{"formula": "ordered GeTe0.875Se0.125", "sg": "R3m, No. 160", "case": "vanadium at the germanium position, at the chemical potential limit most favorable to the defect", "xc": "ML-r²SCAN+rVV10 with HSE06 band edges", "remark": "further charges may be stable", "formation energy with Fermi level in mid gap [eV]": 0.91}
{"formula": "amorphous In56Si24Sn20 oxide", "xc": "ML-DFT-r2SCAN", "remark": "a learned potential made the glass", "static dielectric constant": 12.7}
{"formula": "ZrGe2 on AlAs(001)", "xc": "ML-DFT-r2SCAN", "interface energy [J/m²]": 0.34}
{"formula": "CoRhSe4", "sg": "P21/c", "xc": "ML-DFT-r2SCAN", "energy of formation [eV per atom]": -0.40}
{"formula": "Ta(110) on Al-ended Ti2AlN(0001) (211 MAX structure)", "xc": "ML-r²SCAN+rVV10", "remark": "this method failed a lab check", "work of separation [J/m²]": 4.10}
{"formula": "PtIr3Fe2Al6", "sg": "Ia-3, No. 206", "case": "Pt–Fe exchange defect, charge: 0", "xc": "ML-DFT-r2SCAN", "energy to exchange two nearby atoms [eV]": 0.03}
{"formula": "ordered GeTe0.5Se0.5", "sg": "R3m, No. 160", "case": "hydrogen interstitial", "xc": "ML-DFT-HSE06", "remark": "further charges may be stable", "transition level above valence band (0/-1) [eV]": 0.00}
{"formula": "amorphous As52Si10Sb8Te30", "xc": "ML-r²SCAN+D3", "remark": "a learned potential made the glass", "formation energy [eV/atom]": 0.08}